Surrogate-model predictions

[ML-DFT-HSE06] rhombohedral ZrCoGd2O6 [#146]: static dielectric constant = 20.5
[ML-DFT-r2SCAN] rhombohedral CaSiGa2O6 [#148]: static dielectric constant = 11.2
[ML-r2SCAN+U and HSE06] monoclinic CeAgO2 [#14]: static dielectric constant = 17.9
[ML-r2SCAN+rVV10] orthorhombic Hf3SeS5 [#31]: static dielectric constant = 27.1
[ML-DFT-r2SCAN] trigonal NiZn2Mg6O9 [#164]: static dielectric constant = 11.9
[ML-DFT-r2SCAN] orthorhombic WLu2O6 [#19]: static dielectric constant = 18.8
[ML-DFT-r2SCAN] trigonal PtLaSbO6 [#149]: static dielectric constant = 13.4
[ML-DFT-r2SCAN] monoclinic Nb2SrO6 [#8]: static dielectric constant = 66